# A fitted model's guesses for real and hypothetical materials

[ML-DFT-HSE06] MgAs4O9 (P2/c): ε∞ = 3.3
[ML-DFT-r2SCAN] LiCu3Al2 (P21/m), (100) surface: E_vac − EF = 3.6 eV
[ML-DFT-r2SCAN] tetragonal Pd10Cu2Al17Zr4 (No. 113): Drude plasma energy ħΩ_p = 3.5 eV
[ML-DFT-r2SCAN] triclinic V2Ba6O11 (No. 1) (remark: without LO-TO splitting): maximum zone-center phonon frequency (no LO-TO splitting) = 834 1/cm
[ML-r2SCAN+rVV10 with HSE06 band edges] Pd(001) on C(001) (diamond structure): Schottky barrier height for electrons = 4.5 eV
[ML-r2SCAN+rVV10 with HSE06 band edges] 1L-PtTe2 on a ZrSiSe electrode (remark: this method failed a lab check): Schottky barrier height for electrons = 0.9 eV
[ML-DFT-r2SCAN] monoclinic Ti10LaLi23As2O39 (No. 5): me* = 8 m₀
[ML-DFT-r2SCAN] tetragonal Ga7Sc (112) surface (No. 139): E_vac − EF = 4.1 eV
[ML-r2SCAN+rVV10 with HSE06 band edges] Cu(100)/PbS(111) (remark: this method failed a lab check): Schottky barrier height for electrons = 0.0 eV
[ML-DFT-r2SCAN] AlBN3H3 (P63/m), (10-10) surface: E_vac − E_VBM = 5.2 eV
[ML-r2SCAN+rVV10] amorphous B0.82Si0.18O1.59 (remark: a learned potential made the glass): formation energy per atom = -2.6 eV/atom
[ML-r2SCAN+rVV10] Ac2O3(01-11)/Cu3VSe4(110) (remark: this method failed a lab check): work of separation per unit area = 0.9 J m⁻²
[ML-DFT-r2SCAN] tetragonal W2MoCs2O10 (No. 130), at T = 300 K: κ_lat without phonon-isotope scattering = 0.9 W m⁻¹ K⁻¹
[ML-DD-RSH-CAM] rhombohedral Ba7ZrB6O18 (No. 148), S-on-O substitution (remark: further charges may be stable): E(+/0) - E_VBM = 2.2 eV
[ML-r2SCAN+rVV10] Ga(010) deposited on diamond-structured C(001) (remark: this method failed a lab check): interface separation energy = 2.7 J m⁻²
[an ML model of the study of adsorption in HSE06 (starting from r2SCAN's structures)] Ba4HfAs4 (P-43n), (100) surface: DFT-HSE06 adsorption energy of atomic oxygen = -0.2 eV
[ML-DFT-r2SCAN] rhombohedral Hf8Cd3TiAg4 (12-32) surface (No. 166): surface formation energy = 1.7 J m⁻²
[ML-r2SCAN with HSE06 band edges] YH2 on Si(001) (remark: this method failed a lab check): Schottky barrier height for electrons = 0.1 eV
[ML-DFT-r2SCAN] a-SiO2/a-HfO2 interface with Ca–Sm oxide interlayer (cation ratio 50:50) (remark: a learned potential made the glass; this method failed a lab check; the HfO2 is largely crystalline): ΔVt = -0.72 V
[ML-DFT-r2SCAN] RhSn/O-terminated diamond(110): areal energy density of the interface = 1.6 J m⁻²
[ML-DFT-r2SCAN] wurtz-stannite MnCu2SiS4: estimated band gap = 1.8 eV
[ML-HSE06 with spin-orbit coupling where it matters, over all directions] tetragonal TiMgLi2O4 (No. 119): me* = 0.7 m₀
[ML-DFT-HSE06] orthorhombic Ge6MoPd2F27 (No. 44): ε∞ = 2.3
[ML-r2SCAN+rVV10 with HSE06 band edges] Pd3S(001)/SrBi2Ta2O9(100) (remark: this method failed a lab check): Schottky barrier height for electrons = 0.8 eV
[ML-r2SCAN+rVV10 with HSE06 band edges] 1L-WSi2N4 on a NbS2 electrode (remark: this method failed a lab check): Schottky barrier height for electrons = 2.4 eV
[ML-DFT-r2SCAN] ZrO2–Ni3Hf interface (remark: a learned potential made the glass; this method failed a lab check): effective work function = 4.1 eV
[ML-r2SCAN+rVV10 with HSE06 band edges] Pm-3m TmTl(110) on I4/mmm Ba2ZrO4(001), fit 2 (remark: this method failed a lab check; 4f levels left out): Schottky barrier height for electrons = 0.1 eV
[ML-r2SCAN+rVV10] amorphous Si61La24Ti15 oxide (remark: a learned potential made the glass): density ρ = 3.6 g/cm³
[ML-RPBE] trigonal Al7Ge33 (2-1-11) surface (No. 147): DFT-RPBE adsorption energy E_ads of H = -0.3 eV
[ML-DFT-r2SCAN] amorphous Ta44Bi34Nb16Y6 oxide (remark: a learned potential made the glass): static dielectric constant = 24
[ML-r2SCAN+rVV10] monoclinic HgRbK2I5 (No. 8): enthalpy of formation = -1.2 eV/atom
[ML-r2SCAN+rVV10] Pt(111) deposited on Mg-terminated MgB2(0001) (remark: this method failed a lab check): interface separation energy = 4.5 J m⁻²